Output of a DFT surrogate (not simulated directly):

- bcc Mg, isolated Si impurity: ML-r²SCAN E_sol relative to the pure solute element 0.13 eV
- 1L-α-In2Se3 (tetrahedral In down) contacted by Ni(100): ML-r2SCAN+rVV10 with HSE06 band edges (remark: this method failed a lab check) electron barrier height 0.23 eV
- Hf2InAl (P4/mmm), (113) surface: ML-r²SCAN WF 4.04 eV
- 1L-SnSe2 contacted by Bi(01-12): ML-r2SCAN+rVV10 with HSE06 band edges (remark: this method failed a lab check) electron barrier height 0.12 eV
- Nb2Ru3Sn (Cmmm), (111) surface: ML-r²SCAN surface formation energy 1.90 J m⁻²
- AlCrFO4 (C2/m): ML-r2SCAN+rVV10 average electron effective mass 4.1 mₑ
- AgBiS2 (R-3), at 300 K: ML-r²SCAN κ_lat without phonon-isotope scattering 0.65 W/m-K
- Cu3Dy4Sb8 (P-42m): ML-r²SCAN ωp 4.73 eV
- anti-CdI2-type Nb2C(01−12)–Au(111) interface: ML-r2SCAN+rVV10 (remark: this method failed a lab check) ideal work of separation (W_sep) 3.28 J m⁻²
- GaAl3O6 (R-3), F on O's site: ML-r2SCAN with HSE06 band edges (remark: further charges may be stable) (+/0) thermodynamic transition level above the valence band edge 6.19 eV
- AgI2P (Ibam): ML-HSEsol high-frequency relative permittivity 6.05
- Ge channel with an a-Nb0.8Y0.2O2.3 dielectric: ML-r2SCAN with hybrid band edges (remark: a learned potential made the glass; this method failed a lab check) ΔEc (Nb0.8Y0.2O2.3 relative to Ge) 1.29 eV
- BrH2HgN (Pmma): ML-r2SCAN+rVV10 B0 26.2 GPa
- CSi3Y5 (P63/mcm): ML-r2SCAN, quasi-harmonic to first order αV/3 at 300 K (r2SCAN) 9.9 ×10⁻⁶ K⁻¹
- MgAl2SiN4 (P21): ML-r²SCAN enthalpy of formation -1.48 eV/atom
- CaF6Sn2 (P-1), Li substituting for Ca (Li_Ca), in the growth environment that most promotes this defect: ML-r2SCAN+rVV10 with HSE06 band edges (remark: further charges may be stable) ΔHf (EF = E_VBM + Eg/2) 0.50 eV
- BaMg3S6SeZr (P-43m), S-on-Ba antisite defect (S_Ba): ML-r2SCAN with HSE06 band edges (remark: further charges may be stable) (+/0) thermodynamic transition level above the valence band edge 0.62 eV
- 1L-WSe2 contacted by VTe2: ML-r2SCAN+rVV10 unrelaxed work of separation W_sep 0.29 J m⁻²
- CeCs3La2S8Y (Pm): ML-HSE06 predicted bandgap 2.33 eV
- NbRh/β-Ga2O3(-201): ML-r2SCAN with HSE06 band edges (remark: this method failed a lab check) electron barrier height -0.05 eV
- orthorhombic Cd2GeAs4(001) deposited on cubic CdTe(110), fit 2: ML-r2SCAN+rVV10 with HSE06 band edges valence band offset of Cd2GeAs4 with respect to CdTe 0.55 eV
- Mg2Sn3O8 (P63mc), (10-11) surface: ML-r²SCAN VBM depth below vacuum 6.68 eV
- FeSe(111) (C2/c), from the bulk band edges: ML-HSE06 VBM depth below vacuum 5.59 eV
- amorphous Al43La36Si16Ta5 oxide: an ML model of a learned potential density 4.57 g/cm³
- Mn2BeO2I2 (C2/m): ML-HSEsol high-frequency relative permittivity 4.01
- As2Be (I4122), 300 K: ML-r²SCAN κ_lat without phonon-isotope scattering 12.9 W/m-K
- CsNa2CuS2 (Cc): ML-r2SCAN+rVV10 average electron effective mass 0.43 mₑ
- O3SiTe2(001) (C2/m): ML-r2SCAN+rVV10 WF 4.81 eV
- 1L-BiOI contacted by CoSi2(111): ML-r2SCAN+rVV10 with HSE06 band edges (remark: this method failed a lab check) electron barrier height 0.06 eV
- Br4F8Li3Na3Pb3(20-1) (C2/m), from the bulk band edges: ML-HSE06 VBM depth below vacuum 7.12 eV
- Rh2Si/CdS(000-1): ML-r²SCAN interface energy 1.16 J m⁻²
- RhSe2(210) (Pnma): ML-r2SCAN+rVV10 surface formation energy 0.88 J m⁻²